amorphous In50Ir29P21 oxide by ML-r2SCAN+rVV10 (remark: a learned potential made the glass) => tensile modulus 83 GPa
amorphous N52Si48 at 3.029 g/cm³ by ML-r2SCAN+rVV10 (remark: a learned potential made the glass) => tensile modulus 262 GPa
a-C40O12Zr48 (density 2.299 g/cm³) by ML-r2SCAN+rVV10 (remark: a learned potential made the glass) => tensile modulus 168 GPa
amorphous Sb10In4Se86 by ML-r2SCAN+rVV10 (remark: a learned potential made the glass) => tensile modulus 14.9 GPa
a-Ga0.77Sr0.23O1.385 by ML-r2SCAN+rVV10 (remark: a learned potential made the glass) => tensile modulus 85 GPa
a-Ta0.41Zr0.37Hf0.22O2.205 by ML-r2SCAN+rVV10 (remark: a learned potential made the glass) => tensile modulus 120 GPa
a-La0.46Ga0.46In0.08O1.5 by ML-r2SCAN+rVV10 (remark: a learned potential made the glass) => tensile modulus 86 GPa
a-Zn0.51Ge0.24In0.18Sn0.07O1.4 by ML-r2SCAN+rVV10 (remark: a learned potential made the glass) => tensile modulus 93 GPa